AgCs<sub>2</sub>Cl<sub>7</sub> (I4/mmm, No. 139) was studied in ML-HSE, where its predicted SOC-corrected band gap equals 1.6 eV.
Within ML-r²SCAN, PdRh<sub>9</sub>Ta<sub>2</sub> (P4/mmm, No. 123) is found to have a lowest plasmon excitation energy of 10 eV.
Within ML-r²SCAN, Mn<sub>5</sub>GaS<sub>8</sub> (Cm, No. 8) is found to have a plasma frequency along the direction where it is highest of 1.5 eV.
Dy2NTeF (I-4m2) was studied in ML-r²SCAN (remark: 4f levels left out), where its predicted E<sub>g</sub> (direct) equals 1.8 eV.
V<sub>2</sub>Ra<sub>2</sub>O<sub>7</sub> (C2/m, No. 12) was studied in ML-HSE, where its normal-incidence reflectivity from ε<sub>∞</sub> equals 0.08.
KRbSe<sub>3</sub> (Cmc2<sub>1</sub>, No. 36) was studied in ML-r2SCAN+rVV10 shifted to the HSE06 gap, where its direct-transition absorption onset at α = 10 × 10⁴ cm⁻¹ equals 2.2 eV.
Within ML-r²SCAN, Cu6SnWS8 (F-43m) is found to have a m* (hole polaron) of 1.4 m_0.
Ca8Co6Ni49SnIr3 (Pmc21) was studied in ML-r²SCAN, where its average sound velocity equals 3.2 km s⁻¹.